{"formula": "I41/amd MoB(001) on Pm-3m BaSnO3(100)", "xc": "ML-r2SCAN+rVV10 with HSE06 band edges", "remark": "this method failed a lab check", "electron Schottky barrier [eV]": -0.3}